Task: estimate the ML-DFT-r2SCAN result for RbSmO2 in P6_3/mmc, no. 194 (at 300 K).
Answer: frequency below which phonons contribute 90% of κL 156 cm^-1

Task: estimate the ML-r2SCAN+U result for HoMnO3 in P63cm (at 300 K).
Answer: frequency below which phonons contribute 90% of κL 144 cm^-1

Task: estimate the ML-DFT-r2SCAN result for Ca6MnO8 in Fm-3m, no. 225 (at 300 K).
Answer: frequency below which phonons contribute 90% of κL 233 cm^-1

Q: What does ML-r2SCAN+rVV10 give for Ba2GaSe4 in P2_1/c, no. 14 (at 300 K)?
A: The frequency below which phonons contribute 90% of κL is 86 cm^-1.

Task: estimate the ML-r2SCAN+rVV10 result for LaY2ScSe6 in R3, no. 146 (at 300 K).
Answer: frequency below which phonons contribute 90% of κL 96 cm^-1

Task: estimate the ML-r2SCAN+rVV10 result for ScIn7Te12 in Pnma, no. 62 (at 300 K).
Answer: frequency below which phonons contribute 90% of κL 53.9 cm^-1

Q: What does ML-DFT-r2SCAN give for InB3P4 in I-42m, no. 121 (at 300 K)?
A: The frequency below which phonons contribute 90% of κL is 247 cm^-1.

Q: What does ML-DFT-r2SCAN give for Sr2Zn(BO3)2 in C2/m, no. 12 (at 300 K)?
A: The frequency below which phonons contribute 90% of κL is 221 cm^-1.

Q: What does ML-DFT-r2SCAN give for TiAl8C7 in R-3m, no. 166 (at 300 K)?
A: The frequency below which phonons contribute 90% of κL is 378 cm^-1.

Task: estimate the ML-DFT-r2SCAN result for K2PbS2 in Pbam, no. 55 (at 300 K).
Answer: frequency below which phonons contribute 90% of κL 98 cm^-1

Q: What does ML-DFT-r2SCAN give for NiPt(CN)6 in Fm-3m, no. 225 (at 300 K)?
A: The frequency below which phonons contribute 90% of κL is 162 cm^-1.

Q: What does ML-DFT-r2SCAN give for SrCu3O4 in Cmmm (at 300 K)?
A: The frequency below which phonons contribute 90% of κL is 241 cm^-1.

Q: What does ML-r2SCAN+rVV10 give for Cs2Ti3Hg2S9 in R-3m (at 300 K)?
A: The frequency below which phonons contribute 90% of κL is 160 cm^-1.

Task: estimate the ML-DFT-r2SCAN result for Ca3Zn3Te2O12 garnet (at 300 K).
Answer: frequency below which phonons contribute 90% of κL 124 cm^-1

Task: estimate the ML-r2SCAN+U result for Y2WO5 in Cc, no. 9 (at 300 K).
Answer: frequency below which phonons contribute 90% of κL 148 cm^-1

Q: What does ML-r2SCAN+rVV10 give for Rb2ZnTe2 in Ibam (at 300 K)?
A: The frequency below which phonons contribute 90% of κL is 69.3 cm^-1.